Surrogate-model predictions

[ML-predicted r2SCAN+rVV10] α-Ti3SiC2(0001)/orthorhombic ZnSiN2(010) stack (remark: this method failed a lab check: work of separation): work of separation (WoS) = 3.81 J/m²